Calculated results with some random noise added

compound & symmetry & system & functional & Eb (S_{O}⁰ + Ti_{Hf}⁰ ⇌ (S_{O}–Ti_{Hf})⁰, isolated defects minus complex) [eV] \\
\hline
monoclinic HfO2 & P21/c & S on O's site next to Ti on Hf's site & approximate hybrid DFT (HSE06) & 1.01 \\